Machine-learning estimates, not calculations

- A-lanthanum oxide, Y substituting for La adjacent to the Ni interstitial: ML-HSE06 (remark: shallow levels aren't counted) transition level above valence band (+3/+2) 0.88 eV